Predictions of a model fitted to DFT for materials that may not exist (not calculations).

compound  symmetry  case  theory  remark  result
interface between Sc₀.₅Zr₀.₅O₁.₅N₀.₁₇ and 4H-SiC  -  -  ML-r2SCAN with hybrid band edges  a learned potential made the glass; this method failed a lab check  electron barrier 0.19 eV
Ti₂Co  I4/mmm  (110) surface plane  an ML model of the study of adsorption in HSE06 (starting from r2SCAN's structures)  -  adsorption energy of H by HSE06 -1.16 eV
CdGeS₂  P4₁  T = 300 K  ML-DFT (r2SCAN)  -  isotopically pure lattice thermal conductivity 1.54 W/(m K)
K₂YIO₆  Fm3̄m  -  ML-DFT (r2SCAN)  -  shear modulus 84 GPa
AgGeSbS₃  P2₁/c  -  ML-hybrid DFT (HSE06)  -  predicted band gap 1.98 eV
SrCa(CO₃)₂  Pmc2₁  N replacing O  ML-r2SCAN with HSE06 band edges  further charges may be stable  transition level above valence band (+1/0) 0.70 eV
Ni(111) on CaCO3(10−14) (calcite structure)  -  -  ML-r2SCAN+rVV10  this method failed a lab check  work of separation 0.76 J/m²
glassy Fe₄₁Co₂₆B₃₃  -  -  ML-DFT (r2SCAN)  a learned potential made the glass  formation energy -0.03 eV/atom
(TeO₂)₀.₈₁(SrO)₀.₁₅(ZrO₂)₀.₀₄ glass  -  -  ML-r2SCAN with HSE06's shift  a learned potential made the glass; this method failed a lab check  predicted Tauc gap 3.67 eV
Rh (100)/monolayer MoTe₂  -  -  ML-r2SCAN+rVV10 with HSE06 band edges  this method failed a lab check  electron barrier 0.79 eV
Sr3SiO4S  Pnma  (100) surface  ML-DFT (r2SCAN)  -  surface energy 0.87 J/m2
Y4Cr2Ca5  P2/m  -  ML-DFT (r2SCAN)  -  formation energy 0.12 eV/atom
Ge₀.₆₂₅Si₀.₃₇₅/AlP₀.₃₇₅As₀.₆₂₅ heterojunction on Si₀.₇₅Ge₀.₂₅(001)  -  -  ML-HSE06 with spin–orbit coupling  this method failed a lab check  electron barrier from the first layer into the second -0.18 eV
TlWSbO6  Ima2  -  ML-hybrid DFT (HSE06)  -  static dielectric constant 22.1
SrAl₃B  P4mm  (001) surface plane  an ML model of the study of adsorption in HSE06+D4 (starting from r2SCAN's structures)  -  adsorption energy of S by HSE06+D4 -2.88 eV
Cl in Ag at 400 K  -  -  ML-DFT (r2SCAN)  -  free energy of segregation to grain boundaries -0.54 eV
TaS₂/monolayer GaSe  -  -  ML-r2SCAN+rVV10 with HSE06 band edges  this method failed a lab check  electron barrier 2.45 eV
B₄As₃S₄  P3̄  -  ML-DFT (r2SCAN)  without LO-TO splitting  highest zone-center phonon frequency 930 cm-1
amorphous Ge13Sb6Te81  -  -  ML-r2SCAN with HSE06's shift  a learned potential made the glass; this method failed a lab check  predicted Tauc gap 0.55 eV
TaTi₄Fe₃SiP₄  I4/m  -  ML-DFT (r2SCAN)  -  formation energy -0.92 eV/atom
Ga₁₁Ge₂₅Te₆₄ glass  -  -  ML-r2SCAN+D3  a learned potential made the glass  formation energy -0.03 eV/atom
Sr₁₈Ga₁₇Ge₆₅ glass  -  -  ML-r2SCAN with HSE06's shift  a learned potential made the glass; this method failed a lab check  predicted Tauc gap 0.98 eV
(HfO₂)₀.₅₅(SrO)₀.₂₈(TiO₂)₀.₁₇ glass  -  -  ML-r2SCAN+rVV10  a learned potential made the glass  Young's modulus 104 GPa
Pd₂AsTe  P6̄m2  -  ML-DFT (r2SCAN)  -  predicted band gap 0.00 eV
orthorhombic ScAlN₂ (110) [wurtzite (10-10)] deposited on cubic InP (110)  -  -  ML-r2SCAN+rVV10 with HSE06 band edges  -  valence offset (film less substrate) -1.20 eV
hexagonal ScB₂ (0001)/columbite MgNb₂O₆ (100) interface  -  -  ML-r2SCAN+rVV10 with HSE06 band edges  this method failed a lab check  electron barrier 0.53 eV
BaAuZn₂  Cmcm  -  ML-DFT (r2SCAN)  without LO-TO splitting  highest zone-center phonon frequency 166 cm-1
Au₃In/O-terminated diamond (110) contact  -  -  ML-DFT (r2SCAN)  -  interface energy 1.96 J/m²
NaB₃O₅  P2₁  temperature: 300  ML-DFT (r2SCAN)  -  mean lattice thermal conductivity with one isotope of each element at 300 K by the Boltzmann equation in r2SCAN 2.77 W/(m K)
Ac(OH)S  P3m1  Cl replacing S, at the allowed chemical potentials that minimize its formation energy  ML-r2SCAN with HSE06 band edges  further charges may be stable  formation energy with Fermi level in mid gap 0.31 eV
β-In₀.₅Al₁.₅O₃/β-In₀.₂₅Al₀.₇₅GaO₃ heterojunction on β-Lu₂O₃(010)  -  -  an ML model of a dielectric-dependent hybrid with spin–orbit coupling  this method failed a lab check  electron barrier from the first layer into the second -0.29 eV
SrThNb₂O₈  P6₃  -  ML-DFT (r2SCAN)  -  mean electron effective mass 5.1 m_e